Estimated by a model fitted to DFT

monoclinic ZrO2, Ba_Zr-Ti_Zr complex; surrogate HSE06 (remark: shallow levels aren't counted); energy of the 0/-2 transition above the valence band top 1.75 eV
Hf0.5Zr0.5O2 in hafnia's polar orthorhombic form, with Hf and Zr in alternate (001) planes, nearest-neighbor pair of Re at a Hf site and La on the Hf site; surrogate HSE06; E_B (neutral) 3.28 eV